Surrogate-model predictions

With ML-HSE06, we obtain for diffusion of interstitial C in GaP (singly negative) a migration barrier of 1.07 eV.
With ML-estimated r²SCAN, we obtain for In migration by the interstitial mechanism in ZrO2 in P42/nmc (tetragonal, charge +1) a migration barrier of 1.39 eV.
With estimated HSE06, we obtain for Cd migration by the interstitial mechanism in Al2O3 in R-3c (corundum, charge 0) a migration barrier of 1.28 eV.
With surrogate r²SCAN, we obtain for Hf migration by the interstitial mechanism in SiC in F-43m (3C, charge 0) a migration barrier of 1.69 eV.